Estimated by a model fitted to DFT

* LaMg(100) [Pm3̄m]/ZrB₁₂(100) [Fm3̄m]: estimated r2SCAN+rVV10 W_sep 3.3 J/m²
* W(111) [Im3̄m]/LaPt₂(100) [Fd3̄m]: estimated r2SCAN+rVV10 W_sep 3.5 J/m²
* ScB₁₂(110) [Fm3̄m]/Mg₂Ge(110) [Fm3̄m]: estimated r2SCAN+rVV10 (remark: this method failed a lab check: work of separation) W_sep 2.2 J/m²
* Al₄C₃(0001) [R3̄m]/La₂O₃(011̄1) [P3̄m1]: estimated r2SCAN+rVV10 W_sep 0.9 J/m²
* Co₂B(211) [I4/mcm]/Ni₂B(211) [I4/mcm]: estimated r2SCAN+rVV10 W_sep 5.1 J/m²
* Rb₂ZnCl₄(010) [Pnma]/CaPtO₃(110) [Cmcm]: estimated r2SCAN+rVV10 W_sep 0.8 J/m²
* CuZn(110) on LaGaO₃(010): estimated r2SCAN+rVV10 (remark: this method failed a lab check: a work of adhesion's change between two substrates) W_sep 1.8 J/m²
* ZrTe(101̄1) [P6̄m2]/Sn(100) [I4₁/amd]: estimated r2SCAN+rVV10 W_sep 1.8 J/m²
* SrZrO₃(001) [Pnma]/LaTaO₄(100) [P2₁/c]: estimated r2SCAN+rVV10 W_sep 1.3 J/m²
* Ir(100) [Fm3̄m]/NaBiO₃(0001) [R3̄]: estimated r2SCAN+rVV10 (remark: this method failed a lab check: work of separation) W_sep 2.7 J/m²
* PtGeSe(010) [Pca2₁]/SnF₃(110) [Fm3̄m]: estimated r2SCAN+rVV10 W_sep 0.3 J/m²
* R-3m RbSmS2(10-14) on R-3 MgTiO3(01-12): estimated r2SCAN+rVV10 W_sep 0.7 J/m²
* Al(100) [Fm3̄m]/VRh₃(100) [Pm3̄m]: estimated r2SCAN+rVV10 W_sep 5.2 J/m²
* Bi(011̄2) [R3̄m]/CdSe(110) [F4̄3m]: estimated r2SCAN+rVV10 (remark: this method failed a lab check: work of separation) W_sep 0.3 J/m²
* RuAl(100) [Pm3̄m]/Cu(100) [Fm3̄m]: estimated r2SCAN+rVV10 W_sep 3.8 J/m²
* HoTl(111) [Pm3̄m]/InS(010) [Pnnm]: estimated r2SCAN+rVV10 (remark: this method failed a lab check: work of separation) W_sep 2.2 J/m²
* P21/c LaTaO4(001) on P21/c Ca3WO6(010): estimated r2SCAN+rVV10 W_sep 1.7 J/m²
* RuAl(110) [Pm3̄m]/Sr₃Sn₂O₇(100) [Cmcm]: estimated r2SCAN+rVV10 (remark: this method failed a lab check: work of separation) W_sep 0.9 J/m²
* PtGe(001) [Pnma]/V₆Si₅(011) [Ibam]: estimated r2SCAN+rVV10 W_sep 2.6 J/m²
* SmRh(110) [Pm3̄m]/YGa₂(0001) [P6/mmm]: estimated r2SCAN+rVV10 W_sep 2.5 J/m²
* MoGe₂(101) [Pnma]/LaSb(100) [Fm3̄m]: estimated r2SCAN+rVV10 W_sep 1.6 J/m²
* Si₃N₄(101̄0) [P31c]/GaN(110) [F4̄3m]: estimated r2SCAN+rVV10 W_sep 2.5 J/m²
* Fd-3m Co3O4(110) on P-43m Cu3NbSe4(110): estimated r2SCAN+rVV10 W_sep 1.4 J/m²
* Pa(110) [I4/mmm]/YPt₂(111) [Fd3̄m]: estimated r2SCAN+rVV10 W_sep 4.6 J/m²